# Output of a DFT surrogate (not calculations)

crystal; symmetry; functional; average electron effective mass [m_0]
CsTl2CeCl6; P21/c; ML-r2SCAN+U+rVV10; 36
KRbNaLiI4; P-1, no. 2; ML-r2SCAN+rVV10; 0.35
K6Ca6Zn3Cl10O7; I4/mmm; ML-r2SCAN+rVV10; 0.53
MnWO4; P21/c, no. 14; ML-r2SCAN+U; 1.06
Ni2Cu3Fe(PO4)6; P1; ML-r2SCAN+U; 5.4
Ba2AlGa3O8; P63mc; ML-DFT (r2SCAN); 0.39
Ag2In2OS3; C2, no. 5; ML-r2SCAN+rVV10; 0.160
ZnPbGa4O8; Imm2, no. 44; ML-DFT (r2SCAN); 1.03
C8H9F2N3O4; P21; ML-r2SCAN+rVV10; 9.3
BaLa2ZnO5; Pnma, no. 62; ML-DFT (r2SCAN); 1.43
La3LuO6; Cmc21, no. 36; ML-r2SCAN+rVV10; 1.14
Rb2NaRhH6; P-3m1; ML-DFT (r2SCAN); 0.84
Si10H22Cl4Ag2N2; P21/c, no. 14; ML-r2SCAN+rVV10; 1.34
columbite CaNb2O6; -; ML-DFT (r2SCAN); 6.3
K3BF6; C2/m, no. 12; ML-DFT (r2SCAN); 0.63
Mg2CoWO6; R3, no. 146; ML-r2SCAN+U; 4.7